Machine-learning estimates, not calculations

CrB4 (101) on SrWO4 (001) by surrogate r²SCAN+rVV10 (remark: this method failed a lab check: work of separation) => work of separation 1.03 J m⁻²